{"compound": "stannite Cu₂CdSnTe₄(101)/cubic GaSb(110) heterojunction", "method": "ML-r2SCAN+rVV10 with HSE06 band edges", "valence-band offset (Cu₂CdSnTe₄ minus GaSb) [eV]": -0.31}
{"compound": "trigonal CdAs₂O₆(10-10)/trigonal CaSb₂O₆(11-20) heterojunction", "method": "ML-r2SCAN+rVV10 with HSE06 band edges", "valence-band offset (CdAs₂O₆ minus CaSb₂O₆) [eV]": -0.09}
{"compound": "cubic BaO(100)/tetragonal MgF₂(100) heterojunction", "method": "ML-r2SCAN+rVV10 with HSE06 band edges", "valence-band offset (BaO minus MgF₂) [eV]": 6.62}
{"compound": "monoclinic Ga₂O₃(100)/4H-CdBr₂(0001) [4H polytype] heterojunction", "method": "ML-r2SCAN+rVV10 with HSE06 band edges", "valence-band offset (Ga₂O₃ minus CdBr₂) [eV]": -0.12}
{"compound": "trigonal AgScSe₂(10-10)/rhombohedral InF₃(01-12) heterojunction, lattice match 2", "method": "ML-r2SCAN+rVV10 with HSE06 band edges", "valence-band offset (AgScSe₂ minus InF₃) [eV]": 5.45}
{"compound": "P4/nmm WO3(001) on Fm-3m Rb2S(111)", "method": "ML-r2SCAN+rVV10 with HSE06 band edges", "valence-band offset (WO₃ minus Rb₂S) [eV]": -1.89}
{"compound": "orthorhombic LaYO₃(110)/cubic Si(110) heterojunction, lattice match 3", "method": "ML-r2SCAN+rVV10 with HSE06 band edges", "valence-band offset (LaYO₃ minus Si) [eV]": -3.06}
{"compound": "Fdd2 Sr3As4(110) on P4/nmm PrSF(001)", "method": "ML-r2SCAN+rVV10 with HSE06 band edges", "remark": "4f levels left out", "valence-band offset (Sr₃As₄ minus PrSF) [eV]": 1.84}